Estimates from a network trained on simulations for known or invented materials.

ML-r2SCAN run on CaRhTl2 in Cmcm finished: cohesive energy = 3.27 eV/atom
ML-r²SCAN+rVV10 run on ThAgHgGe2Te5 in Fm-3m finished: E = 58 GPa
ML-r2SCAN run on Co2ZrIr in Fm-3m finished: volume-specific absorption cross-section σ_abs/V of a small sphere in H₂O (400–700 nm) = 8.43 μm²/μm³
ML-r²SCAN+U run on LiMnVF6 in P321 finished: DOS-weighted average phonon frequency ω_av = 289 cm⁻¹